{"compound": "BaTbAgTe3", "space_group": "Cmcm, no. 63", "method": "ML-r2SCAN+rVV10", "formation energy [eV per atom]": -1.49}
{"compound": "RbZn2(BO3)Cl2", "space_group": "R32, no. 155", "system": "Li dopant on a Zn site (LiZn)", "method": "ML-HSE", "remark": "further charges may be stable", "transition level above valence band (0/-1) [eV]": 0.86}
{"compound": "Sc2ZrMoN4", "space_group": "P-1, no. 2", "system": "(010) facet", "method": "ML-GGA-PBEsol", "surface energy [J/m²]": 1.49}
{"compound": "sillenite-type Bi12TiO20", "system": "vanadium dopant on a Ti site, under the most favorable growth conditions for the defect", "method": "ML-r2SCAN with HSE06 band edges", "remark": "further charges may be stable", "formation energy with Fermi level in mid gap [eV]": -1.09}